Within ML-DFT (r2SCAN), Zn2OSb [No. 36] is found to have a mean phonon frequency of 192 cm-1.

TlAuS5 [No. 72] was studied in ML-DFT (r2SCAN), where its predicted least direct gap slope with log volume equals 1.63 eV.

Sr6Ca4Ga15Ag12B8O5 [P-4m2] was studied in ML-DFT (r2SCAN), where its elastic constant (C11) equals 148 GPa.

Within ML-r2SCAN+rVV10, tetragonal CoGa3 (001) grown on hexagonal Mg (0001) is found to have a contact potential of 0.68 eV.

Mg2YFe [No. 99] was studied in ML-DFT (r2SCAN), where its colour CIELAB (L*) equals 80.9.

MnSb4Te7 [P-3m1] (at 300 K) was studied in ML-r2SCAN+rVV10, where its tunnelling percent of conductivity equals 14.4.

Within ML-DFT (r2SCAN), Sc2Mg2Pt3 [No. 166] is found to have a resistivity times mean free path of 16.4 ×10⁻¹⁶ Ω m².

Na3AgTi2Se6 [C2/m] was studied in ML-r2SCAN + spin-orbit coupling, where its valence spin splitting coefficient α equals 0.0000 eV Å.

ordered Hg0.5Cd0.5S [No. 31] was studied in ML-DFT (r2SCAN), where its bulk over shear modulus equals 4.03.

YMg2AsO6 [No. 146] was studied in ML-DFT (r2SCAN), where its hole polaron binding equals 468 meV.

a (110)-oriented ordered CuIn0.5Al0.5O2 surface [No. 82] (from the bulk band edges) was studied in ML-hybrid DFT (HSE06), where its electron affinity equals 4.37 eV.

Within ML-r2SCAN+rVV10, a (02-3)-oriented Ag2AsPS4 surface [No. 2] is found to have a filled surface states above valence top of 0.196 eV.